Estimates, from a fitted model

Thanks — so K2MnH4W2O10 has an ML-estimated volume per atom of 12.45 Å³, right?
Yes — the room-temperature ML-estimated average atomic volume of Fe2La2Si2O9 is 12.9 Å³ per atom.
We note that V4La3Cs2H12O10 has an ML-estimated volume per atom V₀ of 13.05 Å³.
For the model, Ga0.9866Ta0.4934Nb0.5Bi0.0008Cr0.0192O4 gets an ML-estimated volume per atom of 11.53 Å³.
pretty sure the ML-estimated volume per atom of AgGa2RbSe4 is 28 Å³
Regarding Sr3K2CsP4ClO14, its ML-estimated average atomic volume is 16.71 Å³.